ML-r2SCAN with HSE06 band edges gives the N vacancy (V_N) in Zr2N2Se in P6_3/mmc, No. 194 (remark: further charges may be stable) a donor level (+/0) above E_v of 1.13 eV. ML-HSE06 hybrid DFT gives interstitial O in SnSi3O8 in Immm (remark: further charges may be stable) a donor level (+/0) above E_v of 0.75 eV. ML-r2SCAN+rVV10 with HSE06 band edges predicts that Sb-site Sn (Sn_Sb) in SbAsO3 in P2_1/c, No. 14 (remark: further charges may be stable) has a donor level (+/0) above E_v of 1.16 eV. ML-HSE06 hybrid DFT gives the Te vacancy (V_Te) in Ca2GeTe4 in Ama2, No. 40 (remark: further charges may be stable) a donor level (+/0) above E_v of 0.50 eV.